Formula  Functional  Areal energy density of the interface [J/m²]
TaRh3 on AlP(001)  ML-r2SCAN  0.6